Estimated by a model fitted to DFT

## wurtzite gallium(III) nitride, nearest-neighbor F_i–Cr_i pair
estimated HSE06 hybrid DFT results
binding energy (positive if they attract) (between neutral defects): 3.1 eV